* In7AlP8 (F-43m), In migration by the interstitial mechanism, charge: 3, path: the easiest: ML-r2SCAN+rVV10 on a learned potential's paths activation barrier for hopping 0.96 eV
* YRh5–CdZnTe2(001) interface: ML-r2SCAN interfacial energy per unit area (γ_int) -0.33 J m⁻²